# Properties predicted by machine learning for materials that may not exist (not simulated directly)

## interface of Y0.5Bi0.5Al0.25In0.75O3 with SrSnO3 on a (001) KNbO3 substrate
an ML model of a dielectric-dependent hybrid + SOC results
remark: this method failed a lab check
valence-band edge of the first layer above that of the second layer: 1.6 eV

## β-AlIn0.25Ga0.75O3/β-Al0.5In0.25Ga1.25O3 on β-Ga2O3(010)
an ML model of a dielectric-dependent hybrid + SOC results
remark: this method failed a lab check
valence-band edge of the first layer above that of the second layer: -0.2 eV

## interface of β-(Al0.375Ga0.625)2O3 with β-(Al0.75In0.25)2O3 on a (−201) β-AlIn0.25Ga0.75O3 substrate
an ML model of a dielectric-dependent hybrid + SOC results
remark: this method failed a lab check
valence-band edge of the first layer above that of the second layer: -0.1 eV

## PbZr0.75Sn0.25O3/PbZr0.75Hf0.25O3 on AcScO3(001)
an ML model of a dielectric-dependent hybrid + SOC results
remark: this method failed a lab check
valence-band edge of the first layer above that of the second layer: -0.1 eV

## interface of Ba0.5Ca0.5Hf0.25Sn0.75O3 with SrHfO3 on a (001) SrHfO3 substrate
an ML model of a dielectric-dependent hybrid + SOC results
remark: this method failed a lab check
valence-band edge of the first layer above that of the second layer: -0.1 eV

## interface of β-Al0.75In0.25GaO3 with β-AlGaO3 on a (−201) β-Al0.5Ga1.5O3 substrate
an ML model of a dielectric-dependent hybrid + SOC results
remark: this method failed a lab check
valence-band edge of the first layer above that of the second layer: 0.3 eV

## interface of β-(In0.125Ga0.875)2O3 with β-Y0.75In0.5Ga0.75O3 on a (−201) β-Ga2O3 substrate
an ML model of a dielectric-dependent hybrid + SOC results
remark: this method failed a lab check
valence-band edge of the first layer above that of the second layer: -0.2 eV

## interface of LaScO3 with NaTa0.75Nb0.25O3 on a (001) LaGaO3 substrate
an ML model of a dielectric-dependent hybrid + SOC results
remark: this method failed a lab check
valence-band edge of the first layer above that of the second layer: 0.3 eV

## Sr0.5Pb0.5TiO3/KNbO3 on BiAl0.25Sc0.75O3(001)
an ML model of a dielectric-dependent hybrid + SOC results
remark: this method failed a lab check
valence-band edge of the first layer above that of the second layer: 1.0 eV

## BiGaO3/LaSc0.5Y0.5O3 on SrTiO3(001)
an ML model of a dielectric-dependent hybrid + SOC results
remark: this method failed a lab check
valence-band edge of the first layer above that of the second layer: 0.9 eV

## interface of KTa0.5Sb0.5O3 with BaSnO3 on a (001) SrTiO3 substrate
an ML model of a dielectric-dependent hybrid + SOC results
remark: this method failed a lab check
valence-band edge of the first layer above that of the second layer: -0.2 eV

## interface of SrHfO3 with Ba0.5Ca0.5HfO3 on a (001) KTa0.25Nb0.75O3 substrate
an ML model of a dielectric-dependent hybrid + SOC results
remark: this method failed a lab check
valence-band edge of the first layer above that of the second layer: 0.0 eV